Estimates, from a fitted model

# ML-estimated band gap E_g [eV]; ML-estimated volume per atom [Å³]
BaNdAgS3: 2.49 25.1
EuBe1.5Zn0.5Sb2: 0.56 23.4
Gd2.43Sc1.57S6: 1.89 21.4
TlSb0.08V2.92O8: 1.80 14.11
Ba5Al4Te4S7: 2.88 29.8
Sr0.1SbPb0.9BrO2: 2.76 20.3
Ag0.25Pb0.75Se: 0.29 26.9
Lu5Sb2S9Cl3: 2.07 24.1
Cu3Bi6PtS10: 0.63 22.8
Tb0.62Sb1.38Te3: 0.29 31.8
RbAlSe2: 3.53 30.7
MnTe2O5Cl: 3.03 16.09
AsSBr: 2.40 26.1
SiAg2HgS4: 2.20 22.0
Na1.7Ag0.3S (#225): 2.74 23.4
KAlTe2: 2.66 32.5